Throughout this document, values are a machine-learned model's estimates of what the named functional would produce, not calculations or measurements. Some random noise has been added.

The short answer is that the estimated r2SCAN bulk-to-interface transfer energy (dopant energy at the best interface site minus that in the semiconductor) for an interface between ScSi (CrB type) and Ge(001) containing the C interstitial (remark: an idealized interface) is -3.4 eV.
If you need the pair binding strength (energy by which the neutral pair lies below its separate neutral constituents) for the S_i defect with Ca occupying one Al site as its nearest neighbour in θ-Al2O3, estimated HSE06 gives 1.3 eV.
Applied to Ir(111) on rutile-type TiO2(101) with 1.2e15 Mn atoms per square centimetre trapped beneath the film (remark: this method failed a lab check: a work of adhesion's change between two substrates), estimated r2SCAN+rVV10 gives the relaxed work of adhesion as 2.68 J/m².
Estimated r2SCAN puts the best-site segregation energy (interface minus semiconductor interior) for P on a host lattice site at the buried interface of Ba-covered SiGe(110) (remark: an idealized interface) at -1.62 eV.
The value we adopt for the estimated HSE06 trapping energy (energy released when the neutral cluster binds one more neutral interstitial) of an interstitial Fe atom trapped by the Zn3V complex in silicon is about 2.0 eV.
As for interstitial Fe at the Si(110) face beneath a layer of IrSi (remark: an idealized interface), the bulk-to-interface segregation energy with estimated r2SCAN comes out at -1.8 eV.
Based on estimated r2SCAN, the segregation energy per dopant atom for the Hf_i defect sitting between the W5Si3 (W5Si3 type) film and the Si(111) surface (remark: an idealized interface) is estimated at -3.27 eV.
For the pairwise binding energy of the Fe_Ge substitutional defect and one Au atom in place of a host Ge atom on neighbouring sites in SiGe, ordered as zinc blende (the real alloy is random) (remark: all defects neutral), estimated HSE06 yields 0.1 eV.
The estimated HSE06 prediction for the defect binding energy (pair and separate parts all uncharged, positive means bound) of the F interstitial in the first coordination shell of As on the Si sublattice in SiGe (F-43m) is about 1.5 eV.
With exchange and correlation described by estimated r2SCAN, the interfacial work of separation for Ba(110) on Ni2Si(100) (Co2Si structure) with a sheet density of 4.8e14 N atoms per cm² where the two meet (remark: not checked against measurements) is 1.3 J/m2.
Evaluating the relaxed interfacial work of separation for an overlayer of Rh(111) on TiO2(101) (rutile structure) with a sheet density of 6.0e14 S atoms per cm² at the buried interface (remark: this method failed a lab check: a work of adhesion's change between two substrates) with estimated r2SCAN+rVV10 gives 0.4 J/m2.
If you need the bulk-to-interface transfer energy (dopant energy at the best interface site minus that in the semiconductor) for a single C interstitial at an interface site in the amorphous Al2Si2O7/Ge(001) stack (remark: an idealized interface; a learned potential made the glass), estimated r2SCAN gives about -2.5 eV.
For a defect pair in germanium with an interstitial Ti atom next to substitutional P, estimated HSE06 gives the pair binding energy (neutral charge states, negative if unbound) as 0.67 eV.
Evaluating the defect-defect binding energy for the nearest-neighbour pair of substitutional Ru on the Si site and Sb at a site normally held by Ge in SiGe, ordered as zinc blende (the real alloy is random) (remark: all defects neutral) with estimated HSE06 gives 1.4 eV.
In the case of one Ga atom in place of a host Si atom at the SiGe(110) face beneath a layer of RhGe (MnP type) (remark: an idealized interface), the interface segregation energy (referenced to the dopant inside the semiconductor, negative if the best interface site attracts it) from estimated r2SCAN is about -0.56 eV.
For the binding energy for zinc-blende ZnSe containing Ca substituting for Zn and C at an interstitial site as nearest neighbours (remark: all defects neutral), the estimated HSE06 value is 0.44 eV.
Result for the Ca (fcc)/Si(110) interface with As occupying one Si site (remark: an idealized interface), estimated r2SCAN level, interfacial dopant segregation energy: -1.3 eV.
Going by estimated HSE06, the full dissociation energy (cost of separating the cluster into a vacancy and individual dopants, all neutral) for a monovacancy with two Ga and one Te substituted in its first shell in Ge (Fd-3m) should be 3.90 eV.
